Every entry in this file is a machine-learned estimate of what the listed functional would return, not a calculated or measured result. Some random noise has been added.

With surrogate HSE06, the capture energy (drop in energy on adding one neutral interstitial to the neutral cluster) for interstitial W trapped by a complex of one vacancy and three Be on adjoining lattice sites in Ge is about 2.5 eV.
The surrogate HSE06 result for the neutral-pair binding energy of Mo on a host lattice site and Sn occupying one Si site in adjacent positions in the Si lattice is about 0.6 eV.
In the case of one O atom in place of a host Mo atom with a single Cu adatom as its nearest neighbour in monolayer MoTe2, the pairing energy (isolated neutral defects minus neutral pair, positive if bound) from surrogate HSE06 is about 1.87 eV.
The interfacial segregation energy (energy at the preferred interface site, taking the semiconductor interior as zero) that surrogate r2SCAN assigns to a single Ta interstitial at the boundary between Si(001) and a film of MgIn (relaxed from COD 1538230) (remark: an idealized interface) is about -1.8 eV.
What does surrogate r2SCAN+rVV10 give for the relaxed work of separation (cost per unit area of detaching the film, with the impurity on the more favourable face) of Cu(001) deposited over Cl at a coverage of 0.83 ML on zircon-type HfSiO4(101) (remark: this method failed a lab check: a work of adhesion's change between two substrates)? 0.5 J/m².
For the Fe_i defect immediately neighbouring an interstitial B atom in bulk 2H-WSe2 (remark: all defects neutral), the surrogate HSE06 defect-pair binding energy is 0.9 eV.
Note on a single Sb atom replacing O in the first coordination shell of a single Co interstitial in α-Al2O3: binding energy (separated minus paired, all defects neutral) with surrogate HSE06 is 5.1 eV.
If you need the energy of segregation (dopant at the optimal interface site minus dopant in the semiconductor) for the Cl interstitial at the V3Si/Ge(001) interface (remark: an idealized interface), surrogate r2SCAN gives -3.6 eV.
With exchange and correlation described by surrogate HSE06, the pairwise binding energy for the Zn_In substitutional defect immediately neighbouring a single Ga vacancy in InGaAs2 (remark: all defects neutral) is about 0.5 eV.
Turning to Rh(111)/HfO2(001) (tetragonal zirconia structure) with 13.1 atoms of P per square nanometre between film and substrate (remark: this method failed a lab check: a work of adhesion's change between two substrates), the surrogate r2SCAN+rVV10 relaxed interfacial work of separation amounts to about 0.4 J/m².
In this work, the interstitial binding energy (relative to the existing neutral cluster and a distant neutral interstitial, positive if bound) for Si (Fd-3m) containing one Ti atom in an interstitial position attached to the dopant-decorated vacancy BiV at the surrogate HSE06 level is 2.7 eV.
